a-Si₂₂Te₁₅S₆₃ by ML-r2SCAN+rVV10 (remark: a learned potential made the glass) -> per-atom formation energy -0.39 eV per atom
a-(Al₂O₃)₀.₃₁₇(SiO₂)₀.₆₂₁(P₂O₅)₀.₀₆₂ by ML-r2SCAN+rVV10 (remark: a learned potential made the glass) -> per-atom formation energy -2.99 eV per atom
amorphous Si75H21C4 at 1.875 g/cm³ by ML-r2SCAN+rVV10 (remark: a learned potential made the glass) -> per-atom formation energy 0.25 eV per atom
a-Ga₁₀Ge₈Te₈₂ by ML-r2SCAN+rVV10 (remark: a learned potential made the glass) -> per-atom formation energy 0.00 eV per atom
amorphous Co46B40Ca14 by ML-r²SCAN (remark: a learned potential made the glass) -> per-atom formation energy -0.06 eV per atom
a-Hf₂₄N₄₈H₂₈ (mass density 2.034 g cm⁻³) by ML-r2SCAN+rVV10 (remark: a learned potential made the glass) -> per-atom formation energy -1.32 eV per atom
a-Si₀.₅₆B₀.₄₄O₀.₄₈₅N₀.₈₆₃ by ML-r2SCAN+rVV10 (remark: a learned potential made the glass) -> per-atom formation energy -1.55 eV per atom
a-(SiO₂)₀.₇₀₈(Nb₂O₅)₀.₁₂₄(ZrO₂)₀.₁₆₉ by ML-r2SCAN+rVV10 (remark: a learned potential made the glass) -> per-atom formation energy -3.02 eV per atom